A fitted model's guesses for known or invented materials

[ML-r2SCAN+rVV10] cesium dysprosium cadmium selenide (CsDyCdSe3) (Cmcm, orthorhombic): shear modulus = 17.7 GPa
[ML-r2SCAN+rVV10] MgP8H6C4O24 (I222, orthorhombic): hole mass = 12.8 m_e
[ML-r2SCAN with hybrid band edges] a-Ga0.6Zr0.4O1.7 in contact with 4H-SiC (remark: a learned potential made the glass; this method failed a lab check): electron barrier = -0.05 eV
[ML-r2SCAN] intermetallic Al3Pd2Cu2 (R-3m, rhombohedral): shear modulus = 53 GPa
[ML-r2SCAN+rVV10] CrTi2Te6 (C2/m): bulk modulus = 30.7 GPa
[ML-r2SCAN+U+rVV10] calcium silver chromium fluoride (CaAgCrF6) (P-31c, trigonal), (0001)-oriented surface: surface energy = 0.43 J/m2
[ML-r2SCAN] LaCu2ScSi (P4/nmm): shear modulus = 38.1 GPa
[ML-r2SCAN, quasi-harmonic to first order] calcium lutetium hafnium nitride (Ca4Lu3Hf4N10) (C2/c, monoclinic): mean linear thermal expansion at 300 K by r2SCAN = 7.9 10⁻⁶/K